Machine-learning estimates, not calculations

Si, complex formed by an interstitial chlorine atom and an interstitial lithium atom; ML-predicted HSE06; binding energy of the complex (E_F at the CBM, energy cost of separating the pair): 0.68 eV